# Properties predicted by machine learning for possibly hypothetical materials (not calculations)

## cubic silver niobium selenide Ag3NbSe4 in P-43m
ML-r2SCAN+rVV10 results
effective hole mass for density of states calculations: 1.64 m_e

## orthorhombic Ba4 K1 O9 Rb3 in Ama2
ML-DFT-r2SCAN results
refraction index: 1.79

## orthorhombic copper neptunium telluride Cu2NpTe3 in Imm2
ML-r2SCAN+rVV10 results
imaginary part of the dielectric constant due to interband transitions at 5 eV: 8.7

## hexagonal YAl5ZnPd6 intermetallic in P-62m
ML-DFT-r2SCAN results
C33: 188 GPa

## tetragonal ScZr4Ru5 intermetallic in P4/mmm
ML-DFT-r2SCAN results
reflectance at 450 nm: 47.5 %

## amorphous Si58W42 oxide
ML-r2SCAN with HSE06's shift results
remark: a learned potential made the glass; this method failed a lab check
refractive index at 633 nm: 1.668

## tetragonal Ge1 Li2 Se4 Zn1 in I-4
ML-DFT-r2SCAN results
slope of Eg versus pressure: 15 meV/GPa

## monoclinic Al1 Ge1 Te3 Tl1 in P2_1/m, Tl vacancy
ML-r2SCAN with HSE06 band edges results
remark: further charges may be stable
Ec − ε(0/-): 0.80 eV

## monoclinic Ge2 Ni1 O8 Sr3 in C2/c
ML-r2SCAN+SOC results
coefficient α of the linear-in-k spin splitting in the conduction band: 0.0000 eV Å

## cubic arsenic dioxide in Pa-3, at 300 K
ML-DFT-r2SCAN results
thermal diffusivity of the lattice: 0.85 mm²/s

## Rh9AlSn2 in P4/mmm
ML-DFT-r2SCAN results
cohesive energy including spin-orbit coupling: 5.08 eV/atom

## Ba2TaSiGe11 in Ibam
ML-DFT-r2SCAN results
C66: 39.9 GPa

## monoclinic Ca4 Ir8 Pt3 Zn6 Zr1 in Cm
ML-DFT-r2SCAN results
N(EF): 0.504 per eV per atom

## tetragonal RhPt3Cu2 intermetallic in P4/mmm
ML-DFT-r2SCAN results
bulk modulus B: 227 GPa

## triclinic Ca2 Ge2 O10 Pb1 Ti1 in P-1
ML-DD-r2SCANH with spin-orbit coupling results
DD-r²SCANH Eg(min. direct) − Eg(fundamental): 0.048 eV

## triclinic C5 Nb1 Sn1 Ta6 Zr4 in P1
ML-DFT-r2SCAN results
σ_abs/V for a small spherical nanoparticle in water at λ = 400–700 nm: 13.5 μm²/μm³